# Properties predicted by machine learning for possibly hypothetical materials

ML-r²SCAN with HSE06 band edges run on MgBeGe₂P₄ (space group I4̄, #82), Al-on-Be substitution, growth conditions giving the lowest defect formation energy (remark: further charges may be stable) finished: formation energy with Fermi level in mid gap = 0.01 eV
an ML model of the study of a defect (r²SCAN, against HSE06's band edges, with one trapped carrier's self-interaction removed) run on LiPb₃SiSe₄Cl₃ (space group P6₃, #173), F-on-Se substitution (remark: further charges may be stable) finished: defect's formation energy in mid-gap, under the growth that favours it = 0.78 eV
ML-r²SCAN+rVV10 with HSE06 band edges run on ScSiTe₃ (space group P3̄1m, #162), N-on-Te substitution, growth conditions giving the lowest defect formation energy (remark: further charges may be stable) finished: formation energy with Fermi level in mid gap = 2.54 eV
ML-r²SCAN with HSE06 band edges run on thoreaulite (SnTa₂O₆), Ta vacancy, growth conditions giving the lowest defect formation energy (remark: further charges may be stable) finished: formation energy with Fermi level in mid gap = 3.58 eV
ML-r²SCAN+rVV10 with HSE06 band edges run on MgSe (space group P42/mnm), Co on Mg's site, in the growth that favours it most (remark: further charges may be stable) finished: formation energy with Fermi level in mid gap = 0.49 eV
an ML model of the study of a defect (r²SCAN, against HSE06's band edges) run on Ca3Y4O9 (space group Cmm2), interstitial H (remark: further charges may be stable) finished: defect's formation energy in mid-gap, under the growth that favours it = 0.51 eV
ML-r²SCAN with HSE06 band edges run on Cu2HgSiSe4 (space group Pmn21), Li on Hg's site, in the growth that favours it most (remark: further charges may be stable) finished: formation energy with Fermi level in mid gap = 0.10 eV
ML-r²SCAN with HSE06 band edges run on BaSr(CO₃)₂ (space group P2/m, #10), La-on-Sr substitution, growth conditions giving the lowest defect formation energy (remark: further charges may be stable) finished: formation energy with Fermi level in mid gap = 0.33 eV
an ML model of the study of a defect (r²SCAN, against HSE06's band edges) run on andalusite (Al₂SiO₅), Cl interstitial (remark: further charges may be stable) finished: defect's formation energy in mid-gap, under the growth that favours it = 2.25 eV
ML-r²SCAN with HSE06 band edges run on ScNbO₄ (space group P2/c, #13), Ti-on-Sc substitution, growth conditions giving the lowest defect formation energy (remark: further charges may be stable) finished: formation energy with Fermi level in mid gap = -1.22 eV
an ML model of the study of a defect (r²SCAN+rVV10, against HSE06's band edges) run on LaY₃Te₂Se₄ (space group P1̄, #2), H interstitial (remark: further charges may be stable) finished: defect's formation energy in mid-gap, under the growth that favours it = 1.44 eV
ML-r²SCAN with HSE06 band edges run on Zn₂P₂O₇ (space group C2/c, #15), P vacancy, growth conditions giving the lowest defect formation energy (remark: further charges may be stable) finished: formation energy with Fermi level in mid gap = 6.18 eV
ML-r²SCAN with HSE06 band edges run on MgSr7O8 (space group Cm), F on O's site, in the growth that favours it most (remark: further charges may be stable) finished: formation energy with Fermi level in mid gap = -1.08 eV
ML-r²SCAN with HSE06 band edges run on NASICON-type RbSn₂(PO₄)₃, N-on-O substitution, growth conditions giving the lowest defect formation energy (remark: further charges may be stable) finished: formation energy with Fermi level in mid gap = 2.70 eV
ML-r²SCAN with HSE06 band edges run on C₃₀H₁₈O₆ (space group P1̄, #2), N-on-C substitution, growth conditions giving the lowest defect formation energy (remark: further charges may be stable) finished: formation energy with Fermi level in mid gap = 1.62 eV
ML-r²SCAN with HSE06 band edges run on BaSr₂O₃ (space group Immm, #71), La-on-Ba substitution, growth conditions giving the lowest defect formation energy (remark: further charges may be stable) finished: formation energy with Fermi level in mid gap = -1.68 eV
ML-r²SCAN with HSE06 band edges run on Ag4CoSi2S7 (space group Cc), Si vacancy, in the growth that favours it most (remark: further charges may be stable) finished: formation energy with Fermi level in mid gap = 1.49 eV
ML-r²SCAN with HSE06 band edges run on GaAl3O6 (space group R-3), interstitial Tc, in the growth that favours it most (remark: further charges may be stable) finished: formation energy with Fermi level in mid gap = 6.58 eV
an ML model of the study of a defect (r²SCAN, against HSE06's band edges) run on Cu2BeSnSe4 (space group I-4), interstitial Li (remark: further charges may be stable) finished: defect's formation energy in mid-gap, under the growth that favours it = 0.89 eV
ML-r²SCAN+rVV10 with HSE06 band edges run on AuSc₃₁Se₃₂S₁₆ (space group C2/m, #12), Au antisite on the Sc site, growth conditions giving the lowest defect formation energy (remark: further charges may be stable) finished: formation energy with Fermi level in mid gap = 1.27 eV
an ML model of the study of a defect (r²SCAN+rVV10, against HSE06's band edges) run on MgTe (space group P63/mmc), Na on Mg's site (remark: further charges may be stable) finished: defect's formation energy in mid-gap, under the growth that favours it = 0.06 eV
ML-r²SCAN with HSE06 band edges run on Li₂SrThF₈ (space group I4̄, #82), Pd-on-Li substitution, growth conditions giving the lowest defect formation energy (remark: further charges may be stable) finished: formation energy with Fermi level in mid gap = 1.53 eV
an ML model of the study of a defect (r²SCAN, against HSE06's band edges, with one trapped carrier's self-interaction removed) run on Na₄Y₃ScO₈ (space group R3̄m, #166), Mg interstitial (remark: further charges may be stable) finished: defect's formation energy in mid-gap, under the growth that favours it = -0.37 eV
an ML model of the study of a defect (r²SCAN, against HSE06's band edges) run on ZnO (space group P6₃mc, #186), P-on-O substitution (remark: further charges may be stable) finished: defect's formation energy in mid-gap, under the growth that favours it = 2.73 eV
ML-r²SCAN with HSE06 band edges run on Cu₂Ga₂TeS₃ (space group C2, #5), F-on-S substitution, growth conditions giving the lowest defect formation energy (remark: further charges may be stable) finished: formation energy with Fermi level in mid gap = 1.45 eV
ML-r²SCAN with HSE06 band edges run on Cs₅BiMo₄O₁₆ (space group C2/c, #15), F-on-O substitution, growth conditions giving the lowest defect formation energy (remark: further charges may be stable) finished: formation energy with Fermi level in mid gap = 0.20 eV
ML-r²SCAN with HSE06 band edges run on ThSn2O6 (space group Pca21), Sb on Sn's site, in the growth that favours it most (remark: further charges may be stable) finished: formation energy with Fermi level in mid gap = -1.18 eV
ML-r²SCAN with HSE06 band edges run on Tb₃ONSe₂ (space group C2/m, #12), P-on-Se substitution, growth conditions giving the lowest defect formation energy (remark: further charges may be stable) finished: formation energy with Fermi level in mid gap = 1.10 eV
ML-r²SCAN with HSE06 band edges run on CuBe₂BS₄ (space group P4̄2m, #111), B self-interstitial, growth conditions giving the lowest defect formation energy (remark: further charges may be stable) finished: formation energy with Fermi level in mid gap = 4.74 eV
ML-r²SCAN with HSE06 band edges run on PtSiSb (space group Pbca), Sn on Sb's site, in the growth that favours it most (remark: further charges may be stable) finished: formation energy with Fermi level in mid gap = 0.28 eV
ML-r²SCAN with HSE06 band edges run on La₃ZnAlSe₇ (space group P6₃, #173), Nd-on-La substitution, growth conditions giving the lowest defect formation energy (remark: further charges may be stable) finished: formation energy with Fermi level in mid gap = 0.09 eV